Surrogate-model predictions

| Crystal | Method | Remark | Work of separation W_sep [J/m^2] |
|---|---|---|---|
| film of CsPbF3 (110) (Pm-3m) on CdS (110) (F-43m) | surrogate r2SCAN+rVV10 | - | 0.48 |
| film of Cr3C2 (001) (Pnma) on GaAs (110) (F-43m) | surrogate r2SCAN+rVV10 | this method failed a lab check: work of separation | 2.69 |
| film of Os (10-10) (P63/mmc) on AlGaAs2 (112) (P-4m2) [zincblende (110)] | surrogate r2SCAN+rVV10 | this method failed a lab check: work of separation | 2.67 |
| film of TiSi (001) (Pnma) on ZrNi3 (10-10) (P63/mmc) | surrogate r2SCAN+rVV10 | - | 3.78 |
| film of TaP (101) (I41md) on MgPd (111) (Pm-3m) | surrogate r2SCAN+rVV10 | - | 2.84 |
| film of HfB2 (11-20) (P6/mmm) on Nb21S8 (100) (I4/m) | surrogate r2SCAN+rVV10 | - | 4.78 |
| film of TiIr3 (111) (Pm-3m) on PdTe2 (0001) (P-3m1) | surrogate r2SCAN+rVV10 | - | 2.36 |
| film of Sn (110) (I41/amd) on Ti3Al (10-10) (P63/mmc) | surrogate r2SCAN+rVV10 | - | 2.92 |
| film of MoO3 (100) (Pnma) on Cs2S3 (010) (Cmc21) | surrogate r2SCAN+rVV10 | - | 0.57 |
| film of Zr2Si (101) (I4/mcm) on IrGe (001) (Pnma) | surrogate r2SCAN+rVV10 | - | 3.97 |
| film of Co2MnSi (111) (Fm-3m) on Ni (111) (Fm-3m) | surrogate r2SCAN+rVV10 | - | 4.12 |
| film of ScS (100) (Fm-3m) on Ta2B (101) (I4/mcm) | surrogate r2SCAN+rVV10 | - | 2.93 |